Crystal, Theory, Remark, Work per unit area to separate the interface into two free surfaces [J/m2]
I41/amd HfSiO4(110) on R-3 MgPdF6(0001), ML-r2SCAN+rVV10, this method failed a lab check, 0.9
CaAg(001)/Ba₂CaWO₆(110), ML-r2SCAN+rVV10, this method failed a lab check, 1.4
R-3m BaTiF6(01-12) on Pna21 BiInO3(010), ML-r2SCAN+rVV10, this method failed a lab check, 0.8
PdAs₂(100)/LaCrO₃(100), ML-r2SCAN+rVV10, this method failed a lab check, 1.0
Li₂Te(110)/CuGaSe₂(110), ML-r2SCAN+rVV10, this method failed a lab check, 0.5
CuAl₂(110)/Ge(100), ML-r2SCAN+rVV10, this method failed a lab check, 1.8
HfC(100)/HgCdO₂(11-1), ML-r2SCAN+rVV10, this method failed a lab check, 1.4
AgScO₂(01-12)/NaI(100), ML-r2SCAN+rVV10, this method failed a lab check, 0.4